Surrogate-model predictions (not calculations)

According to ML-r²SCAN, Nb3Mo3Al2 in P3m1, No. 156 has a B0 of 193 GPa.